Surrogate-model predictions

Formula	Symmetry	System	Method	Result
InGaZnO4	P2/m	complex of the Ag-on-In substitution and Zn substituting for O at nearest-neighbour separation, an ordered alloy	ML-estimated HSE06	binding energy (Fermi level at the conduction band's bottom) 0.19 eV
MgO	Fm-3m	Ga substituting for Mg directly beside a single P atom replacing Mg	ML-HSE06	energy gain upon Ga_Mg(-1) + P_Mg(-1) → Ga_Mg–P_Mg(-2) 1.38 eV
β-Ga2O3	C2/m	Ca at a Ga site paired with a Mg atom occupying a Ga site	ML-HSE06	binding energy (positive if they attract) (Fermi level at the conduction band's bottom) -0.47 eV
InP	-	N_i in the -1 charge state, zinc-blende	ML-predicted r2SCAN	activation energy for migration 1.59 eV